Estimates, from a fitted model

Si2Bi2O7 — ML-estimated melting point: 1400 K
ML-estimated melting temperature T_m [AsAu3S4] = 640 kelvins
For Os0.56Ru0.44PSe: ML-estimated melting temperature T_m ≈ 1467 kelvin